Estimated by a model fitted to DFT

InGaZnO4 [P2/m], interstitial Mn paired with a single W atom replacing Ga at nearest-neighbour distance, an ordered alloy | ML-HSE06 (remark: shallow levels aren't counted) | transition level above valence band (+3/+2): 2 eV